B₂O₃–BaO glass (51.5 mol% B₂O₃, 48.5 mol% BaO); ML-r2SCAN+rVV10 (remark: a learned potential made the glass); E-modulus 43.1 GPa
InI (010)/CaMg₂N₂ (0001) interface; ML-r2SCAN+rVV10 (remark: this method failed a lab check); interface separation energy 0.49 J/m^2
VO[ScO₂F(OH)] [I4₁22, no. 98], (114) slab; ML-r2SCAN+U+rVV10; IP 7.70 eV
Dy/β-Ga₂O₃ (001) interface; ML-r2SCAN with HSE06 band edges (remark: this method failed a lab check; 4f levels left out); n-type SBH -0.06 eV
BaZnF₄ (010)/Cu (111) interface, fit 2; ML-r2SCAN+rVV10 (remark: this method failed a lab check); interface separation energy 0.63 J/m^2
SrRh2B2P [I4/mmm], (101) surface; ML-r2SCAN meta-GGA; specific surface energy 1.43 J/m^2
MgPt [Cmcm, no. 63], (130) slab; ML-r2SCAN meta-GGA; specific surface energy 1.25 J/m^2
ScNbO₄ (010)/HoNiSb (110) heterointerface; ML-r2SCAN+rVV10 with HSE06 band edges (remark: 4f levels left out); valence band offset of the film with respect to the substrate -4.21 eV
amorphous Bi86B14 oxide; ML-r2SCAN with HSE06's shift (remark: a learned potential made the glass; this method failed a lab check); estimated Tauc gap 3.13 eV
junction between InₓGa₁₋ₓAs (x = 0.125) and In₀.₃₇₅Al₀.₃₁₂₅Ga₀.₃₁₂₅P on Al₀.₉₃₇₅Ga₀.₀₆₂₅As₀.₃₁₂₅P₀.₆₈₇₅(001); ML-HSE06 + SOC (remark: this method failed a lab check); valence band offset of the first layer with respect to the second layer 0.79 eV
Pt₆ZnGa₄Al [P4mm, no. 99], (001) slab; ML-r2SCAN meta-GGA; specific surface energy 1.06 J/m^2
LaDyWO₆ [Pna2₁, no. 33]; ML-r2SCAN meta-GGA; incompressibility 150 GPa
Na₉Li₃La₁₂Sn₂₀ [I222, no. 23], (011) slab; ML-r2SCAN+rVV10; electron work function 3.31 eV
amorphous La51H49 at 1.881 g/cm³; ML-r2SCAN+rVV10 (remark: a learned potential made the glass); E-modulus 42.4 GPa
SnO₂–In₂O₃–WO₃ glass (61.5 mol% SnO₂, 28.2 mol% In₂O₃, 10.3 mol% WO₃); ML-r2SCAN+rVV10 (remark: a learned potential made the glass); E-modulus 111 GPa
Tl₂MoSe₄ [P2₁/c, no. 14], migration of the Mo vacancy, ion charge: 1, path: the easiest; ML-r2SCAN+rVV10 on a learned potential's paths; E_mig 1.34 eV
HfO₂–SiO₂–Ta₂O₅–Bi₂O₃ glass (74.2 mol% HfO₂, 18.3 mol% SiO₂, 5.9 mol% Ta₂O₅, 1.6 mol% Bi₂O₃); ML-r2SCAN+rVV10 (remark: a learned potential made the glass); density ρ 8.01 g/cm³
NiSb/O-terminated diamond (001) interface; ML-r2SCAN meta-GGA; interfacial energy -0.99 J/m^2
PdS₂ (001)/Ca₃SiO (100) interface; ML-r2SCAN+rVV10 (remark: this method failed a lab check); interface separation energy 1.13 J/m^2
RbMg4As3 [P4/mmm]; ML-r2SCAN meta-GGA; effective mass of holes 0.94 m_0
Sr₂Cu₄InSn₃ [P4̄m2, no. 115]; ML-r2SCAN meta-GGA; plasma frequency ω_p 5.36 eV
Lu₂Si₂O₇ (110)/CuGaSe₂ (110) interface; ML-r2SCAN+rVV10 (remark: this method failed a lab check); interface separation energy 0.66 J/m^2
MoSe₂ monolayer in contact with Pt (111); ML-r2SCAN+rVV10; W_ad (unrelaxed) 1.09 J/m^2
Ag2CdSnS4 [Pc], Y on Cd's site; ML-HSE06 hybrid DFT (remark: further charges may be stable); charge-state transition level (+/0) referenced to the VBM 1.57 eV